Within ML-GGA-PBEsol, Zr2SnI [R-3m] is found to have an E-modulus of 57 GPa.

Within ML-r²SCAN, TiCu3P2 [C2/m] is found to have an interband contribution to ε_2 at 0.75 eV of 33.0.